Surrogate-model predictions

formula & symmetry & case & theory & remark & result \\
\hline
monoclinic HfO2 & P21/c & first-neighbour pair formed by interstitial Co and interstitial O & estimated HSE06 & shallow levels aren't counted & location of ε(-1/-2) above the valence band edge 4.57 eV \\
SiC & - & +2 state of Ca on interstitial sites, 4H & surrogate HSE06 & - & migration enthalpy 2.26 eV \\